Machine-learning estimates, not calculations

P63/mmc TiSe(10-10) on Pm-3n Nb3Sn(110) | ML-estimated r²SCAN+rVV10 | work of separation (WoS): 2.8 J/m2
F-43m YNiBi(110) on Pnma Ca3SiO(100) | ML-estimated r²SCAN+rVV10 | work of separation (WoS): 1.5 J/m2
ZnSiO3 (110) on RuSb2 (101) | ML-estimated r²SCAN+rVV10 | work of separation (WoS): 0.9 J/m2
Ag2F (10-10) on ThRh3 (100) | ML-estimated r²SCAN+rVV10 | work of separation (WoS): 2.5 J/m2
Fm-3m Ag(100) on Im-3m Li(100) | ML-estimated r²SCAN+rVV10 | work of separation (WoS): 1.8 J/m2
Cu3Al (001) on Os (0001) | ML-estimated r²SCAN+rVV10 | work of separation (WoS): 4 J/m2
Pmmn RuB2(001) on I4/mmm Ca4As2O(001) | ML-estimated r²SCAN+rVV10 (remark: this method failed a lab check: work of separation) | work of separation (WoS): 2.7 J/m2
Ta3Al2C (100) on Cr3Si (100) | ML-estimated r²SCAN+rVV10 | work of separation (WoS): 4.7 J/m2
CoPt (001) on ZrIr3 (111) | ML-estimated r²SCAN+rVV10 | work of separation (WoS): 4.7 J/m2
Ta2Se3 (10-1) on ThTe (110) | ML-estimated r²SCAN+rVV10 | work of separation (WoS): 1.2 J/m2
LaCuO3 (10-14) on TaO2 (100) | ML-estimated r²SCAN+rVV10 | work of separation (WoS): 3.1 J/m2
LaZn (100) on Mo2B (001) | ML-estimated r²SCAN+rVV10 | work of separation (WoS): 3.8 J/m2